Surrogate-model predictions for materials that may not exist (not simulated directly)

Formula; Space group; System; Theory; Surface energy per unit area [J m⁻²]
NaHF2 (sodium bifluoride); #166; (11-23) surface; ML-r2SCAN; 0.28
SnGa2Ag2 (301) surface; #127; -; ML-r2SCAN; 0.53